Surrogate-model predictions

When a complex of interstitial H and Ca replacing Hf (H_i–Ca_Hf) in o-hafnium oxide (Pca2_1) is calculated with ML-estimated DFT-HSE06, the Eb (energy released on pairing) for Ca_Hf⁰ + H_i⁺ -> (Ca_Hf–H_i)⁺ is 0.34 eV.